ML estimates for known or invented materials

## Sb on diamond(001)
ML-r2SCAN with HSE06 band edges results
remark: this method failed a lab check
electron barrier: 4.36 eV

## ZrZn2 on top of H-terminated diamond (001)
ML-r2SCAN with HSE06 band edges results
remark: this method failed a lab check
electron barrier: 4.86 eV

## TaCr2 on InGaAs2(110)
ML-r2SCAN with HSE06 band edges results
remark: this method failed a lab check
electron barrier: -0.10 eV

## Nb3Pb on top of GaN (10-10)
ML-r2SCAN with HSE06 band edges results
remark: this method failed a lab check
electron barrier: 0.92 eV

## MgLa on top of c-BN (001)
ML-r2SCAN with HSE06 band edges results
remark: this method failed a lab check
electron barrier: 3.43 eV

## Ni3Sn4 on top of 4H-SiC (000-1)
ML-r2SCAN with HSE06 band edges results
remark: this method failed a lab check
electron barrier: 1.61 eV

## TiRh3 on top of CdTe (110)
ML-r2SCAN with HSE06 band edges results
remark: this method failed a lab check
electron barrier: 0.13 eV

## CuGa2 on top of AlGaN2 (10-10)
ML-r2SCAN with HSE06 band edges results
remark: this method failed a lab check
electron barrier: 1.79 eV

## LaS on top of AlGaN2 (10-10)
ML-r2SCAN with HSE06 band edges results
remark: this method failed a lab check
electron barrier: 1.54 eV

## PtPb4 on top of Ge (110)
ML-r2SCAN with HSE06 band edges results
remark: this method failed a lab check
electron barrier: 0.67 eV

## Zr2Si on top of ZnO (000-1)
ML-r2SCAN with HSE06 band edges results
remark: this method failed a lab check
electron barrier: 0.13 eV

## IrGa on top of Ge (001)
ML-r2SCAN with HSE06 band edges results
remark: this method failed a lab check
electron barrier: 0.61 eV

## RhPb2 on top of AlAs (001)
ML-r2SCAN with HSE06 band edges results
remark: this method failed a lab check
electron barrier: 0.98 eV

## NbB2 on top of InAlAs2 (110)
ML-r2SCAN with HSE06 band edges results
remark: this method failed a lab check
electron barrier: 0.37 eV

## V3Pt on top of 3C-SiC (001)
ML-r2SCAN with HSE06 band edges results
remark: this method failed a lab check
electron barrier: 0.42 eV

## Sc3Si5 on ZnO(0001)
ML-r2SCAN with HSE06 band edges results
remark: this method failed a lab check
electron barrier: -0.60 eV

## TiB2 on top of ZnTe (001)
ML-r2SCAN with HSE06 band edges results
remark: this method failed a lab check
electron barrier: 1.13 eV

## Nb3Au2 on top of β-Ga2O3 (001)
ML-r2SCAN with HSE06 band edges results
remark: this method failed a lab check
electron barrier: 0.09 eV

## AuIn2 on top of Cd2SeTe (110)
ML-r2SCAN with HSE06 band edges results
remark: this method failed a lab check
electron barrier: 0.00 eV

## ZrB12 on top of Si (001)
ML-r2SCAN with HSE06 band edges results
remark: this method failed a lab check
electron barrier: 0.36 eV

## Ti5Sn3 on top of 6H-SiC (000-1)
ML-r2SCAN with HSE06 band edges results
remark: this method failed a lab check
electron barrier: 0.94 eV

## MgPd on diamond(001)
ML-r2SCAN with HSE06 band edges results
remark: this method failed a lab check
electron barrier: 4.46 eV

## Pd2Si on diamond(001)
ML-r2SCAN with HSE06 band edges results
remark: this method failed a lab check
electron barrier: 4.54 eV

## YPd3 on top of InGaAs2 (001)
ML-r2SCAN with HSE06 band edges results
remark: this method failed a lab check
electron barrier: -0.12 eV

## Ti3Pt on InAlAs2(110)
ML-r2SCAN with HSE06 band edges results
remark: this method failed a lab check
electron barrier: 0.41 eV

## TiPdGe on top of 3C-SiC (110)
ML-r2SCAN with HSE06 band edges results
remark: this method failed a lab check
electron barrier: 0.35 eV

## ZrB12 on top of In2AsP (001)
ML-r2SCAN with HSE06 band edges results
remark: this method failed a lab check
electron barrier: -0.17 eV

## OsO2 on InP(001)
ML-r2SCAN with HSE06 band edges results
remark: this method failed a lab check
electron barrier: 0.33 eV

## Ta5Si3 on ZnTe(001)
ML-r2SCAN with HSE06 band edges results
remark: this method failed a lab check
electron barrier: 1.35 eV

## Ni4B3 on top of GaN (0001)
ML-r2SCAN with HSE06 band edges results
remark: this method failed a lab check
electron barrier: 1.34 eV

## TaB2 on 6H-SiC(0001)
ML-r2SCAN with HSE06 band edges results
remark: this method failed a lab check
electron barrier: 0.07 eV

## YGa6 on top of ZnO (000-1)
ML-r2SCAN with HSE06 band edges results
remark: this method failed a lab check
electron barrier: -0.04 eV